{"formula": "Pb3Cr7O19", "sg": "P63/m", "xc": "ML-r²SCANh", "low-frequency dielectric constant": 17.5}
{"formula": "Mg3Sc6Si5Se18", "sg": "F-43m", "xc": "ML-r²SCAN and r²SCAN+rVV10", "low-frequency dielectric constant": 12.7}
{"formula": "Ca4AgAsSe2", "sg": "I4/mmm", "xc": "ML-r²SCAN and r²SCAN+rVV10", "low-frequency dielectric constant": 17.1}
{"formula": "CoN2S3Br2", "sg": "P-1", "xc": "ML-r²SCAN+U+rVV10 and HSE06", "low-frequency dielectric constant": 5.37}